Y11RhF36 (space group P1)
functional: ML-r2SCAN shifted to the HSE06 gap
RI (long-wavelength limit): 1.572

Fe6PtGa (space group P-6m2)
functional: ML-r2SCAN
absorption cross section per particle volume (C_abs/V) for a small sphere immersed in water, 700 to 1350 nm: 4.49 μm²/μm³